Machine-learning estimates, not calculations

| Crystal | Functional | Remark | Work of interfacial separation [J m-2] |
|---|---|---|---|
| I4/mmm TiGa3(101) on P212121 BaGeO3(001) | ML-estimated r²SCAN+rVV10 | this method failed a lab check: work of separation | 0.75 |
| P6/mmm SrPd5(0001) on I4/mmm NbGa3(001) | ML-estimated r²SCAN+rVV10 | - | 4.03 |
| HfO₂(011) [Pbca]/orthorhombic CdP₂(100) stack | ML-estimated r²SCAN+rVV10 | - | 1.12 |
| hexagonal Os(0001)/cubic LuMg(100) stack | ML-estimated r²SCAN+rVV10 | - | 3.98 |